Surrogate-model predictions

ML-estimated r2SCAN meta-GGA run on ZrN (Fm-3m), Ga migration by the vacancy mechanism, rock-salt, on N's site, paired with a vacancy of N finished: migration barrier = 3.98 eV
estimated HSE06 hybrid DFT run on HZO (Pc, No. 7), pair made of yttrium replacing zirconium and sodium replacing zirconium (Y_Zr–Na_Zr), ordered alloy (remark: shallow levels aren't counted) finished: (-/2-) thermodynamic transition level above the valence band edge = 1.26 eV
ML-predicted HSE06 hybrid DFT run on α-quartz silicon dioxide, pair made of potassium replacing silicon and arsenic replacing oxygen (K_Si–As_O) finished: association energy (positive = bound) for As_O^• + K_Si′ -> (As_O-K_Si)^× = 6.29 eV
ML-HSE06 hybrid DFT run on 3C-SiC (F-43m), In on Si's site next to Pt on C's site (remark: shallow levels aren't counted) finished: (3+/+) thermodynamic transition level above the valence band edge = 0.6 eV
estimated HSE06 hybrid DFT run on diamond-cubic germanium, pair made of a tantalum substitutional and a sulfur substitutional (Ta_Ge–S_Ge) (remark: shallow levels aren't counted) finished: (+/-) thermodynamic transition level below the conduction band edge = 0.05 eV
ML-HSE06 hybrid DFT run on sphalerite zinc telluride, pair made of the hydrogen interstitial and selenium replacing tellurium (H_i–Se_Te) finished: association energy (positive = bound) for p-type limit, EF = Ev = 0.42 eV
surrogate HSE06 hybrid DFT run on hexagonal gallium(III) nitride, pair made of a vacancy on the nitrogen sublattice and sulfur replacing nitrogen (V_N–S_N) finished: association energy (positive = bound) for S_N^• + V_N^× -> (S_N-V_N)^• = 0.42 eV
ML-HSE06 hybrid DFT run on hexagonal La2O3 (P-3m1), As on O's site next to Te on O's site finished: association energy (positive = bound) for As_O^••• + Te_O^× -> (As_O-Te_O)^••• = 1.55 eV